Surrogate-model predictions for real and hypothetical materials (not simulated directly):

Q: What does ML-DFT-PBEsol give for rhombohedral Mn (space group R3c, #161)?
A: The shear modulus is 110 GPa.

Task: estimate the ML-r²SCAN+U result for hexagonal MoO7P2 (space group P63/m, #176).
Answer: shear modulus 34.0 GPa

Q: What does ML-DFT-r2SCAN give for orthorhombic MnSbSi (space group Fmmm, #69)?
A: The shear modulus is 38.6 GPa.

Task: estimate the ML-DFT-r2SCAN result for tetragonal Ag9Al12PtSr3 (space group I4/mmm, #139).
Answer: shear modulus 40.0 GPa

Task: estimate the ML-r²SCAN+rVV10 result for triclinic UBr4·3H2O (space group P-1, #2).
Answer: shear modulus 6.6 GPa

Task: estimate the ML-r²SCAN+rVV10 result for rhombohedral AsO3Sc (space group R-3, #148).
Answer: shear modulus 27.4 GPa

Q: What does ML-DFT-r2SCAN give for monoclinic AuCu8Ni2 (space group C2/m, #12)?
A: The shear modulus is 55 GPa.

Task: estimate the ML-DFT-r2SCAN result for monoclinic O40S7Sn8Te (space group C2, #5).
Answer: shear modulus 36.4 GPa

Q: What does ML-r²SCAN+U give for cubic NiO6RuSr2 (space group Fm-3m, #225)?
A: The shear modulus is 72 GPa.

Q: What does ML-DFT-r2SCAN give for orthorhombic In2NdO6Y (space group Pmn21, #31)?
A: The shear modulus is 66 GPa.

Q: What does ML-DFT-r2SCAN give for Mg3Sn3Bi4O15 (space group P-1)?
A: The shear modulus is 55 GPa.

Q: What does ML-DFT-r2SCAN give for cubic BiNb6Re (space group Pm-3, #200)?
A: The shear modulus is 82 GPa.

Q: What does ML-DFT-r2SCAN give for rhombohedral C3OTa2Zr2 (space group R-3m, #166)?
A: The shear modulus is 160 GPa.

Q: What does ML-DFT-r2SCAN give for GaMo2In (space group Pmma)?
A: The shear modulus is 62 GPa.

Q: What does ML-DFT-r2SCAN give for orthorhombic CrHgO4 (space group Pmn21, #31)?
A: The shear modulus is 14.3 GPa.

Task: estimate the ML-r²SCAN+rVV10 result for hexagonal KLiSn2Te3 (space group P63mc, #186).
Answer: shear modulus 15.6 GPa